Estimates from a network trained on simulations for known or invented materials

When Mn3Ni2O8(1 1 1) (Cm) is calculated with ML-r2SCAN+U, the surface energy γ is 1.26 J m⁻².